# A fitted model's guesses for known or invented materials

Compound; Symmetry; Case; Method; Remark; Result
ZnBe5Te6 (zinc beryllium telluride); P3m1; (10-10) facet; ML-r2SCAN; -; ionisation energy 5.40 eV
P63/mmc Pt2Si3(10-10) on I4/mmm Bi2O2Se(101); -; -; ML-r²SCAN+rVV10 with HSE06 band edges; this method failed a lab check; n-SBH -0.50 eV
(111) BrORb3 surface; Pm-3m; -; ML-r²SCAN+rVV10; -; ionisation energy 2.38 eV
(105) ordered SnSb0.8As0.2 surface; I4/mmm; -; ML-r2SCAN; -; H adsorption energy (r2SCAN) 0.16 eV
a-Se0.48Si0.28As0.24; -; -; ML-r2SCAN; a learned potential made the glass; low-frequency dielectric constant 7.46
ILiS26Sr26; F-43m; -; ML-HSEsol; -; E_form -2.25 eV per atom
Fe2Ge (iron germanide); Pnnm; (110) facet; ML-r2SCAN; -; E_vac − EF 4.57 eV
SrCa3Sn2O8 (strontium calcium tin oxide); P-1; -; ML-r2SCAN; -; hole effective mass 4.3 m_e
Fe5Si3 on GaN(0001); -; -; ML-r²SCAN with HSE06 band edges; this method failed a lab check; n-SBH 0.89 eV
Bi2GaO5 (bismuth gallium oxide); C2/c; absolute temperature 300 K; ML-r2SCAN; -; isotopically pure lattice thermal conductivity 1.35 W m⁻¹ K⁻¹
AlCrBiPdF11; P-1; Bi and Al on each other's sites, charge: 0; ML-r2SCAN; -; formation energy of a close antisite pair 1.98 eV
Al0.875Ga0.125As0.5Sb0.5/InAsSb (Sb content 18.75%) heterojunction, (001) orientation, at the in-plane lattice constant of InP; -; -; ML-HSE06+SOC; this method failed a lab check; conduction band offset (InAs0.8125Sb0.1875 relative to Al0.875Ga0.125As0.5Sb0.5) -1.06 eV
intermetallic Ba2Sr3CaSn; P6322; -; ML-r2SCAN; -; shear modulus μ 9.1 GPa
InAlAs (In content 87.5%)/ZnCdS (Zn content 37.5%) heterojunction, (110) orientation, at the in-plane lattice constant of InAs; -; -; ML-HSE06+SOC; this method failed a lab check; conduction band offset (Zn0.375Cd0.625S relative to In0.875Al0.125As) 0.14 eV
(102) intermetallic HfCu surface; P4/nmm; -; ML-r2SCAN; -; E_vac − EF 4.15 eV
Cr2C (chromium carbide); Pbcn; -; ML-PBEsol; -; shear modulus μ 144 GPa
ZnAu2F8 (zinc gold fluoride); P21/c; -; ML-r2SCAN; -; conduction-band effective mass 1.97 m_e
V2NiCo; Ama2; (101) surface; ML-r2SCAN; -; surface energy σ 2.75 J/m²
Sb; R-3m; single manganese impurity atom; ML-r²SCAN+rVV10; -; heat of solution ΔH_sol from the pure element 0.63 eV
BL AgGaP2Se6; -; -; ML-r²SCAN+rVV10; this method failed a lab check; interfacial work of separation 0.266 J/m²
K2SnSe3 (potassium tin selenide); Cc; (010) facet; ML-r²SCAN+rVV10; -; surface energy σ 0.30 J/m²
a-Zr0.5Ta0.29Hf0.16Sr0.05O2.1; -; -; ML-r²SCAN+rVV10; a learned potential made the glass; ΔEf -3.47 eV per atom
MoSi2/AlGaN2(000-1) metal-semiconductor junction; -; -; ML-r²SCAN with HSE06 band edges; this method failed a lab check; n-SBH 0.77 eV
NaTl2PuI6 (sodium thallium plutonium iodide); R3; -; ML-r²SCAN+U+rVV10; -; conduction-band effective mass 27.2 m_e